Predictions of a model fitted to DFT for possibly hypothetical materials (not calculations):

ML-r2SCAN+rVV10 run on Ag16Hg8Si7WSe8S24 (Cm) finished: estimated VBM–CBM gap = 0.46 eV
ML-r2SCAN+rVV10 run on WSi₂(110)/ML MoS₂ contact finished: work of adhesion W_adh for rigid separation = 0.95 J m⁻²
ML-HSE06 hybrid DFT run on BHf₃N₃O₅Sr₂ (R3) (remark: without LO-TO splitting) finished: ω_max(Γ) = 1265 cm-1
ML-r2SCAN+rVV10 with HSE06 band edges run on monolayer HfS2 on Pb(111) (remark: this method failed a lab check) finished: Φ_Bn = 0.25 eV
ML-r2SCAN meta-GGA run on barium magnesium chloride (BaMg₂Cl₆) (P3̄1m), (21̄1̄2) surface plane finished: E_surf = 0.27 J m⁻²
ML-r2SCAN with HSE06 band edges run on VAu2 on SiGe(001) (remark: this method failed a lab check) finished: Φ_Bn = 0.76 eV
ML-r2SCAN+rVV10 run on yttrium cadmium telluride (Y₂CdTe₄) (Fd3̄m) (remark: without LO-TO splitting) finished: ω_max(Γ) = 196 cm-1
ML-r2SCAN+rVV10 run on P63/mmc Mg(0001) on Pnnm RuSb2(010) (remark: this method failed a lab check) finished: ideal work of separation = 1.38 J m⁻²
ML-HSE06+D3 run on BaFS₂Sb (Pnma) finished: estimated VBM–CBM gap = 1.96 eV
ML-r2SCAN+rVV10 run on NaBi2 (P4/nmm), (102) surface finished: E_surf = 0.38 J m⁻²
ML-r2SCAN meta-GGA run on intermetallic MgRh₄ (I4/m) finished: Drude plasma energy ħΩ_p = 3.43 eV
ML-r2SCAN meta-GGA run on intermetallic YZrNi₁₀ (Pmmm) finished: estimated VBM–CBM gap = 0.00 eV
an ML model of the study of a defect (r2SCAN+rVV10, against HSE06's band edges) run on chalcopyrite As₂GeMg, O atom occupying an As lattice site (remark: further charges may be stable) finished: E_f(defect) at E_F = (E_V + E_C)/2 for the most favorable chemical potentials = 2.71 eV
ML-DFT (PBEsol) run on intermetallic Sc₆Pd₂Zn (Immm) finished: incompressibility = 81 GPa
ML-r2SCAN meta-GGA run on TiCu on ZnTe(110) finished: interfacial energy per unit area (γ_int) = 0.35 J m⁻²
ML-r2SCAN with hybrid band edges run on a-Ga₀.₈Si₀.₂O₀.₉₇N₀.₄₂ on a 4H-SiC substrate (remark: a learned potential made the glass; this method failed a lab check) finished: conduction band lineup (Ga₀.₈Si₀.₂O₀.₉₇N₀.₄₂ measured from 4H-SiC) = -0.62 eV